According to ML-r2SCAN+rVV10 with HSE06 band edges, AgAlSe2(103) covered by NaYS2(0001), lattice match 3 has a valence offset (film less substrate) of 0.82 eV.
At the ML-r2SCAN level, Bi8MnIr7O32 (space group P1) shows a plasma frequency of 1.14 eV.